Rough figures, taken from calculations and perturbed at random.

For the (Mg_Ga + Mn_Ga) complex in α-gallium nitride, the pair binding energy (positive = bound) for neutral pair from neutral constituents expected from approximate HSE is 1.54 eV.
Evaluating the Ec(MoTeSe) - Ec(GeSe) for MoTeSe on GeSe with approximate r2SCAN+rVV10 with HSE06 band edges gives about -0.67 eV.
The approximate r²SCAN functional places the pair binding energy (positive = bound) for Ge_Y^{-} + Zr_Y^{0} ⇌ (Ge_Y-Zr_Y)^{-} for the (Ge_Y + Zr_Y) complex in cubic yttrium oxide (Ia-3) at about 1.2 eV.
Question: For a substitutional Sb impurity (As or P site) at the In0.5Ga0.5As/InP(001) interface (1.43×10¹⁴/cm²), what is the change in the band discontinuities ΔEv and ΔEc (In0.5Ga0.5As minus InP) in approximate r²SCAN? Answer: 0.01 eV.
Approximate r²SCAN Q (diffusion) for vacancy-assisted diffusion of substitutional Zr on Al sites in fcc aluminum (Fm-3m): 2.31 eV.
System: the (Sn_In + v_Ga) complex in IGZO (P2/m, atomically ordered alloy) (remark: the host may rearrange around Sn_In–v_Ga(+1); the host may rearrange around v_Ga(0); v_Ga can rearrange into a lower defect); functional: approximate HSE; pair binding energy (positive = bound) for Sn_In^{+} + v_Ga^{0} ⇌ (Sn_In-v_Ga)^{+}: -0.1 eV.
Applied to the (Si_N + v_N) complex in β-silicon nitride (P63/m), approximate PBE0 gives the transition level ε(2-/3-) measured from the VBM as about 5.56 eV.
In approximate HSE06 (VASP, unrelaxed, k points: 4), the dopant segregation energy referenced to the bulk associated with P in a void of the film (site 2, with 3 Ti and 5 Si as neighbours) at a contact of amorphous Ti0.50Si0.50 on Si, sample 23 is 2.28 eV.
Going by approximate r2SCAN with HSE06 band edges, the p-type SBH for the interface between niobium monoboride and gallium nitride (10-10) (remark: this method failed its lab check) should be 1.88 eV.
For In in place of Ge or Si at the interface of Si0.75Ge0.25 on Si(001) (1.69×10¹⁴ per cm²) (remark: the alloy is an ordered stand-in), approximate r²SCAN gives the energy change on moving the impurity from the main interface site to the Si site in the second atomic layer of Si0.75Ge0.25 as about 0.02 eV.
The approximate r²SCAN number for the three-dimensional diffusion barrier (upper limit) of vacancy-assisted diffusion of substitutional Sc on Zn sites in wurtzite zinc oxide (P63mc, singly negative) is about 1.73 eV.
For the Ev(SrCaSi) - Ev(PbClF) of Pnma SrCaSi(001) on P4/nmm PbClF(001), approximate r2SCAN+rVV10 with HSE06 band edges yields 3.5 eV.
At the approximate HSE06 + spin-orbit coupling level, the Ec(Al0.25Ga0.75As0.25Sb0.75) - Ec(GaSb) for the gallium antimonide/Al0.25Ga0.75As0.25Sb0.75 heterojunction on a (001) InAs substrate is about -0.3 eV.
The approximate r²SCAN prediction for the maximum saddle-point energy of jumps in which the solute moves of vacancy-assisted diffusion of substitutional Ge on In sites in zinc-blende indium phosphide (F-43m, doubly negative) is 2.76 eV.
